Estimated by a model fitted to DFT

ML-predicted hybrid DFT (HSE06) run on wurtzite GaN (P63mc, no. 186), B_Ga–Ti_Ga complex finished: binding energy (positive if they attract) (B_Ga(0) + Ti_Ga(0) → B_Ga–Ti_Ga(0)) = 0.15 eV